Pb(001)–Ca-ended CaZrO3(010) (orthorhombic perovskite structure) interface; ML-r²SCAN+rVV10 with HSE06 band edges; Φ_Bn 2.24 eV
W(110)–ZnWO4(010) (wolframite structure) interface; ML-r²SCAN+rVV10 with HSE06 band edges; Φ_Bn 0.36 eV
Mo(110)–LaGaO3(100) (orthorhombic perovskite structure) interface; ML-r²SCAN+rVV10 with HSE06 band edges; Φ_Bn 1.53 eV
Ni(111)–Na2O(111) (antifluorite structure) interface; ML-r²SCAN+rVV10 with HSE06 band edges; Φ_Bn 2.52 eV